Estimates for ideal, clean interfaces

## P4/mbm Mo3B2(201) on R-3c GaF3(10-14)
ML-r2SCAN+rVV10 results
remark: this method failed a lab check: work of separation
work per unit area to separate the interface into two free surfaces: 1.5 J/m^2

## L12 NbIr3(111) on a hexagonal Ta4AlC3(0001) substrate
ML-r2SCAN+rVV10 results
work per unit area to separate the interface into two free surfaces: 5.7 J/m^2

## rhombohedral Ba3As2O8(01-12) on a rhombohedral Ba3Nb2O8(01-12) substrate
ML-r2SCAN+rVV10 results
work per unit area to separate the interface into two free surfaces: 1.8 J/m^2

## Imma BaAg2(112) on I41/amd Sn(100)
ML-r2SCAN+rVV10 results
work per unit area to separate the interface into two free surfaces: 1.3 J/m^2

## tetragonal LaCuOSe(100) on a rock-salt MgO(100) substrate
ML-r2SCAN+rVV10 results
work per unit area to separate the interface into two free surfaces: 0.7 J/m^2

## cubic YH2(110) on a brownmillerite-type Ca2Al2O5(010) substrate
ML-r2SCAN+rVV10 results
remark: this method failed a lab check: work of separation
work per unit area to separate the interface into two free surfaces: 1.7 J/m^2

## cubic LuMg(100) on a zircon-type HfSiO4(101) substrate
ML-r2SCAN+rVV10 results
remark: this method failed a lab check: work of separation
work per unit area to separate the interface into two free surfaces: 2.3 J/m^2

## R-3c Zr3O(0001) on Ccce AuSn4(110)
ML-r2SCAN+rVV10 results
work per unit area to separate the interface into two free surfaces: 2.9 J/m^2

## orthorhombic LiC(011) on a trigonal Pr2O2Se(01-11) substrate
ML-r2SCAN+rVV10 results
work per unit area to separate the interface into two free surfaces: 0.7 J/m^2

## P63/mmc MoSe2(0001) on Fm-3m PbF2(111)
ML-r2SCAN+rVV10 results
work per unit area to separate the interface into two free surfaces: 0.3 J/m^2

## cubic CoSi2(110) on a hexagonal LaGa2(0001) substrate
ML-r2SCAN+rVV10 results
work per unit area to separate the interface into two free surfaces: 3 J/m^2

## orthorhombic PtGe2(110) on a fcc Au(100) substrate
ML-r2SCAN+rVV10 results
work per unit area to separate the interface into two free surfaces: 2 J/m^2

## cubic LaRu2(110) on a cubic AlAs(110) substrate
ML-r2SCAN+rVV10 results
remark: this method failed a lab check: work of separation
work per unit area to separate the interface into two free surfaces: 2.2 J/m^2

## Sr(001) on WSi2(110) (molybdenum disilicide structure)
ML-r2SCAN+rVV10 results
remark: this method has passed no lab check, and failed one on pairs that react
reversible work per unit area to separate the interface into two free surfaces: 1.7 J/m^2

## L12 Ni3Si(111) on a cubic BAs(110) substrate
ML-r2SCAN+rVV10 results
remark: this method failed a lab check: work of separation
work per unit area to separate the interface into two free surfaces: 2.3 J/m^2

## tetragonal Si3Ge(112) [diamond structure (110)] on a M'-GdTaO4(001) substrate
ML-r2SCAN+rVV10 results
work per unit area to separate the interface into two free surfaces: 1.2 J/m^2

## β-W(100) on a 4H-CdBr2(0001) [4H polytype] substrate
ML-r2SCAN+rVV10 results
remark: this method failed a lab check: work of separation
work per unit area to separate the interface into two free surfaces: 0.6 J/m^2

## L21 Co2FeAl(100) on a hexagonal BaAgP(10-10) substrate
ML-r2SCAN+rVV10 results
remark: this method failed a lab check: work of separation
work per unit area to separate the interface into two free surfaces: 2.3 J/m^2

## fcc Cu(110) on a rhombohedral Fe2O3(01-12) substrate
ML-r2SCAN+rVV10 results
remark: this method failed a lab check: work of separation
work per unit area to separate the interface into two free surfaces: 1.5 J/m^2

## hexagonal PtSb(10-11) on a δ-NbN(100) substrate
ML-r2SCAN+rVV10 results
work per unit area to separate the interface into two free surfaces: 1.7 J/m^2

## monoclinic Nb2O5(100) on a rhombohedral BiAlO3(11-20) substrate
ML-r2SCAN+rVV10 results
work per unit area to separate the interface into two free surfaces: 1.2 J/m^2

## tetragonal RbAlF4(100) on a tetragonal SrAu2O4(100) substrate
ML-r2SCAN+rVV10 results
work per unit area to separate the interface into two free surfaces: 1.2 J/m^2

## tetragonal AgTcO4(001) on a cubic C(110) substrate
ML-r2SCAN+rVV10 results
work per unit area to separate the interface into two free surfaces: 2.1 J/m^2

## R-3c GaF3(0001) on P-3m1 HfS2(0001)
ML-r2SCAN+rVV10 results
work per unit area to separate the interface into two free surfaces: 0.2 J/m^2